At the ML-hybrid DFT (HSE06) level, the (001) face of tetragonal CaLa2N6P2 (space group I4/mmm) (from the bulk band edges) shows a valence band maximum below the vacuum level of 2.47 eV.